Values estimated by a neural network for real and hypothetical materials (not simulated directly).

With ML-r²SCAN, we obtain for a dilute S solute in aluminum (Al) a heat of solution from its element of 0.82 eV.
Calculations on R-3m Ba3As2O8(0001) on top of Fd-3m ZnAl2Se4(111) with ML-r2SCAN+rVV10 with HSE06 band edges yield a valence offset (film less substrate) of -2.70 eV.
With ML-r²SCAN, we obtain for Ge0.5Al0.4Te0.1O1.8 glass (remark: a learned potential made the glass) a static dielectric constant of 8.1.
Calculations on the (321) surface plane of strontium hafnate (SrHfO3) [Pn-3m, #224] (from the bulk band edges) with ML-r²SCAN yield an ionization potential of 5.48 eV.
With ML-r²SCAN, we obtain for Ti3Zn3Pd2Pt6Rh5 [F-43m, #216] a bulk modulus of 225 GPa.
Calculations on amorphous HfO2 with a CrSr metal gate with ML-r²SCAN (remark: a learned potential made the glass) yield a unrelaxed work of separation of 2.62 J/m².
Calculations on La migration by the vacancy mechanism in La5Mo2O12 [C2] (charge: 3, path: the easiest) with ML-r2SCAN+U on a learned potential's paths yield a migration barrier of 2.39 eV.
Calculations on MgFeMnV [P4/nmm, #129] with ML-GGA-PBEsol yield a formation energy of -0.03 eV/atom.
Calculations on Si0.61Al0.2B0.1Ti0.09O1.85 glass with ML-r2SCAN+rVV10 (remark: a learned potential made the glass) yield a formation energy of -2.97 eV/atom.
Calculations on the Sn4As3/Si(111) interface with ML-r2SCAN with HSE06 band edges (remark: this method failed a lab check) yield an electron barrier of 0.55 eV.
With an ML model of a learned potential, we obtain for amorphous Te46Ge14Se40 a density of 4.85 g/cm³.
Calculations on KZnP3O9 [R3, #146] with ML-r²SCAN yield a formation energy of -2.30 eV/atom.
Calculations on Rh3In5 [Cmmm, #65] with ML-r²SCAN yield a shear modulus of 45.9 GPa.
Calculations on CaCr(PO4)2 [C2/m, #12] with ML-r2SCAN+U (remark: without LO-TO splitting) yield a highest zone-center phonon of 1147 cm-1.
Calculations on Ta0.46Hf0.24Zr0.17Bi0.13O2.165 glass with ML-r2SCAN+rVV10 (remark: a learned potential made the glass) yield a formation energy of -3.13 eV/atom.
Calculations on R-3m CdCN2(01-12) on top of I-42d CuGaS2(101) with ML-r2SCAN+rVV10 with HSE06 band edges yield a valence offset (film less substrate) of -0.77 eV.
Calculations on amorphous Ba0.8La0.2O1.1 on Si with ML-r2SCAN with hybrid band edges (remark: a learned potential made the glass; this method failed a lab check) yield an electron barrier of 0.87 eV.
With ML-HSE06, on the structure from r2SCAN+rVV10, we obtain for C2H4N4O [P2221, #17] an electronic permittivity in HSE06 of 2.66.
With ML-r²SCAN, we obtain for a neutral nitrogen vacancy in Pr2CrN2 [C2/m, #12] (under nitrogen-rich conditions) a formation energy of 3.14 eV.
Calculations on the (101) surface plane of Y211 (BaY2CuO5) [Pnma, #62] with ML-r2SCAN+U yield a surface energy of 1.19 J/m2.
Calculations on P31c Si3N4(10-10) on Pmc21 ScAlN2(110) [wurtzite (10-10)] with ML-r2SCAN+rVV10 with HSE06 band edges yield a valence offset (film less substrate) of 0.12 eV.
With ML-r²SCAN, we obtain for TiNb2C3 [P63/mmc, #194] a shear modulus of 195 GPa.
Calculations on ordered In1.8Ga1.2AgTe1.2Se0.8As2 [P21, #4] with ML-r²SCAN yield an electronic permittivity by r2SCAN of 11.2.
Calculations on the (001) surface plane of ordered Ba0.5Ca0.5Se [P4/nmm, #129] with ML-r²SCAN yield an ionization potential of 4.43 eV.